## Cr2SiO5 (Pnma)
ML-r2SCAN results
mean electron effective mass: 3.8 electron masses